The following values are all machine-learning estimates of the named functional's results, rather than calculations or measurements. Some random noise has been added.

We consider an interstitial Al atom at the interface of Si (001) with an overlayer of Ba (bcc) (remark: an idealized interface), for which the ML-r²SCAN dopant segregation energy (best interface site relative to the semiconductor interior, negative if the interface is preferred) is -3.1 eV.
For the best-site segregation energy (interface minus semiconductor interior) for an extra H atom between lattice sites at the boundary between Si (111) and a film of Mo (remark: an idealized interface), the ML-r²SCAN value is about -1.5 eV.
Based on ML-r²SCAN, the interface segregation energy (lowest-energy interface site minus semiconductor bulk site) for S on a host lattice site at the boundary between Si (110) and a film of Hf$_{4}$CuSi$_{4}$ (remark: an idealized interface) is estimated at -3.4 eV.
For the interface segregation energy for the Pd_i defect at the junction of a-Ga$_{0.9}$Al$_{0.1}$O$_{1.5}$ and Si (001) (remark: an idealized interface; a learned potential made the glass), the ML-r²SCAN value is -0.08 eV.
The ML-r²SCAN dopant segregation energy (positive if the dopant prefers the semiconductor interior to every interface site) for the Cl_i defect in the interfacial region of Pb/Si (001) (remark: an idealized interface) is -5.02 eV.
For an extra Ti atom between lattice sites at the junction of TaNi$_{2}$ (relaxed from COD 1522278) and Ge (111) (remark: an idealized interface), we find the ML-r²SCAN minimum segregation energy (interface minus semiconductor interior, at the most favourable site) to be -3.0 eV.
For the best-site segregation energy of Sb at a site normally held by Si at the interface between Ba (bcc) and Si (001) (remark: an idealized interface), ML-r²SCAN yields about -1.3 eV.
The ML-r²SCAN segregation energy (minimum dopant energy over interface sites minus its energy within the semiconductor) for an extra Fe atom between lattice sites at the interface that Si (110) forms with La (remark: an idealized interface) is about -2.67 eV.
Entry for an extra Mn atom between lattice sites at the Si (110) face beneath a layer of NiSi$_{2}$ (fluorite type) (remark: an idealized interface): ML-r²SCAN interfacial segregation energy = -2.06 eV.
ML-r²SCAN | interstitial Mo at the plane of contact between Ni$_{5}$Ga$_{3}$ and Si (001) (remark: an idealized interface) | segregation energy (best interface site versus semiconductor bulk, negative values favour pile-up) | about -2.5 eV
For the B-on-Si substitution at the Si (001) face beneath a layer of a-Ta$_{0.7}$Ga$_{0.3}$O$_{2.2}$ (remark: an idealized interface; a learned potential made the glass), ML-r²SCAN gives the dopant segregation energy (best interface site relative to the semiconductor interior, negative if the interface is preferred) as -0.1 eV.
In the ML-r²SCAN description of P on a host lattice site at the buried interface of Ag$_{3}$Sb-covered Si (111) (remark: an idealized interface), the segregation energy is -0.88 eV.
Result for a substitutional Al atom at the interface of Si (001) with an overlayer of Zn (remark: an idealized interface), ML-r²SCAN level, interfacial segregation energy (energy at the preferred interface site, taking the semiconductor interior as zero): about -1.44 eV.
Within the ML-r²SCAN approximation, the best-site segregation energy for Sc at an interstitial site in the interfacial region of a-Al$_{2}$O$_{3}$/Si (001) (remark: an idealized interface; a learned potential made the glass) takes the value -3.23 eV.
ML-r²SCAN puts the bulk-to-interface segregation energy for a single S atom replacing Ge at the buried interface of Pt$_{2}$Ge-covered Ge (001) (remark: an idealized interface) at -2.1 eV.
